Neural-network predictions for materials that may not exist (not simulated directly).

Within ML-DFT-r2SCAN, the V_Zn× defect in tetragonal HfRh2Zn2 (I4/mmm, No. 139) (under zinc-rich conditions) is found to have a defect formation energy of 1.41 eV. The V_O× defect in tetragonal Sr8Pd23PtO32 (I-4m2, No. 119) (under oxygen-rich conditions) was studied in ML-DFT-r2SCAN, where its defect formation energy equals 2.65 eV. Within ML-DFT-r2SCAN, the V_In× defect in tetragonal Mg2CoIn (P4/mmm, No. 123) (under indium-rich conditions) is found to have a defect formation energy of 0.81 eV. Within ML-DFT-r2SCAN, a neutral Ga vacancy in SrCo3Ga2 (P6/mmm) (Ga-rich) is found to have a defect formation energy of 1.97 eV. Within ML-DFT-r2SCAN, the V_Au× defect in orthorhombic BaMg2Au (Cmcm, No. 63) (under gold-rich conditions) is found to have a defect formation energy of 2.23 eV. The V_N× defect in monoclinic Na2NpN3 (C2/m, No. 12) (under nitrogen-rich conditions) was studied in ML-DFT-r2SCAN, where its defect formation energy equals 1.08 eV. Within ML-DFT-r2SCAN, the V_Ga× defect in trigonal GaPoW4Se11 (P-3, No. 147) (under gallium-rich conditions) is found to have a defect formation energy of 1.98 eV. The V_Zn× defect in cubic Mg3Zn2Al (Fd-3m, No. 227) (under zinc-rich conditions) was studied in ML-DFT-r2SCAN, where its defect formation energy equals 0.63 eV.